# A fitted model's guesses for materials that may not exist

In0.3125Ga0.6875As/In0.0625Al0.9375As on GaAs(001) by ML-HSE06 + SOC (remark: this method failed a lab check) => hole barrier from In$_{0.3125}$Ga$_{0.6875}$As into In$_{0.0625}$Al$_{0.9375}$As 0.62 eV
In$_{0.0625}$Al$_{0.625}$Ga$_{0.3125}$Sb–Al$_{0.875}$Ga$_{0.125}$As$_{0.75}$Sb$_{0.25}$ heterointerface grown on In$_{0.6875}$Al$_{0.3125}$As(001) by ML-HSE06 + SOC (remark: this method failed a lab check) => hole barrier from In$_{0.0625}$Al$_{0.625}$Ga$_{0.3125}$Sb into Al$_{0.875}$Ga$_{0.125}$As$_{0.75}$Sb$_{0.25}$ 0.64 eV
Al0.125Ga0.875Sb/In0.5Ga0.5As0.5Sb0.5 on InP(001) by ML-HSE06 + SOC (remark: this method failed a lab check) => hole barrier from Al$_{0.125}$Ga$_{0.875}$Sb into In$_{0.5}$Ga$_{0.5}$As$_{0.5}$Sb$_{0.5}$ 0.26 eV
Al$_{0.1875}$In$_{0.8125}$Sb–In$_{0.25}$Al$_{0.4375}$Ga$_{0.3125}$Sb heterointerface grown on GaSb(001) by ML-HSE06 + SOC (remark: this method failed a lab check) => hole barrier from In$_{0.8125}$Al$_{0.1875}$Sb into In$_{0.25}$Al$_{0.4375}$Ga$_{0.3125}$Sb 0.26 eV
Al$_{0.625}$In$_{0.375}$P–Hg$_{0.6875}$Mg$_{0.3125}$S$_{0.6875}$Se$_{0.3125}$ heterointerface grown on Zn$_{0.9375}$Cd$_{0.0625}$Se(110) by ML-HSE06 + SOC (remark: this method failed a lab check) => hole barrier from In$_{0.375}$Al$_{0.625}$P into Hg$_{0.6875}$Mg$_{0.3125}$S$_{0.6875}$Se$_{0.3125}$ 0.03 eV
Al0.375In0.625Sb/AlSb on InAs(001) by ML-HSE06 + SOC (remark: this method failed a lab check) => hole barrier from Al$_{0.375}$In$_{0.625}$Sb into AlSb 0.47 eV
InAs0.5P0.5/In0.8125Al0.1875P0.625Sb0.375 on GaAs(001) by ML-HSE06 + SOC (remark: this method failed a lab check) => hole barrier from InAs$_{0.5}$P$_{0.5}$ into In$_{0.8125}$Al$_{0.1875}$P$_{0.625}$Sb$_{0.375}$ -0.46 eV
GaSb–In$_{0.6875}$Al$_{0.125}$Ga$_{0.1875}$As heterointerface grown on GaAs(001) by ML-HSE06 + SOC (remark: this method failed a lab check) => hole barrier from GaSb into In$_{0.6875}$Al$_{0.125}$Ga$_{0.1875}$As 0.97 eV
In$_{0.375}$Al$_{0.1875}$Ga$_{0.4375}$As–GaSb heterointerface grown on InAs(001) by ML-HSE06 + SOC (remark: this method failed a lab check) => hole barrier from In$_{0.375}$Al$_{0.1875}$Ga$_{0.4375}$As into GaSb -0.49 eV
In$_{0.4375}$Al$_{0.4375}$Ga$_{0.125}$Sb–Cd$_{0.25}$Zn$_{0.75}$Te heterointerface grown on GaSb(001) by ML-HSE06 + SOC (remark: this method failed a lab check) => hole barrier from In$_{0.4375}$Al$_{0.4375}$Ga$_{0.125}$Sb into Zn$_{0.75}$Cd$_{0.25}$Te 0.65 eV
AlSb$_{0.75}$As$_{0.25}$–In$_{0.25}$Al$_{0.75}$As$_{0.75}$Sb$_{0.25}$ heterointerface grown on InAs(001) by ML-HSE06 + SOC (remark: this method failed a lab check) => hole barrier from AlAs$_{0.25}$Sb$_{0.75}$ into In$_{0.25}$Al$_{0.75}$As$_{0.75}$Sb$_{0.25}$ 0.08 eV
In0.5625Al0.4375As/InSb0.4375P0.5625 on GaP0.3125Sb0.6875(001) by ML-HSE06 + SOC (remark: this method failed a lab check) => hole barrier from In$_{0.5625}$Al$_{0.4375}$As into InSb$_{0.4375}$P$_{0.5625}$ -0.58 eV
Ga$_{0.9375}$In$_{0.0625}$As–InSb$_{0.0625}$As$_{0.9375}$ heterointerface grown on AlAs$_{0.9375}$Sb$_{0.0625}$(110) by ML-HSE06 + SOC (remark: this method failed a lab check) => hole barrier from In$_{0.0625}$Ga$_{0.9375}$As into InAs$_{0.9375}$Sb$_{0.0625}$ -0.47 eV
Al$_{0.75}$Ga$_{0.25}$P$_{0.625}$Sb$_{0.375}$–Ga$_{0.4375}$In$_{0.5625}$As heterointerface grown on InP(001) by ML-HSE06 + SOC (remark: this method failed a lab check) => hole barrier from Al$_{0.75}$Ga$_{0.25}$P$_{0.625}$Sb$_{0.375}$ into In$_{0.5625}$Ga$_{0.4375}$As -0.01 eV
Zn$_{0.875}$Cd$_{0.125}$O–In$_{0.1875}$Al$_{0.0625}$Ga$_{0.75}$N heterointerface grown on GaN(10$\bar{1}$0) by ML-HSE06 + SOC (remark: this method failed a lab check) => hole barrier from Cd$_{0.125}$Zn$_{0.875}$O into In$_{0.1875}$Al$_{0.0625}$Ga$_{0.75}$N 0.00 eV
Ge$_{0.25}$Si$_{0.75}$–Si$_{0.6875}$Ge$_{0.1875}$Sn$_{0.125}$ heterointerface grown on Ge(001) by ML-HSE06 + SOC (remark: this method failed a lab check) => hole barrier from Si$_{0.75}$Ge$_{0.25}$ into Si$_{0.6875}$Ge$_{0.1875}$Sn$_{0.125}$ -0.07 eV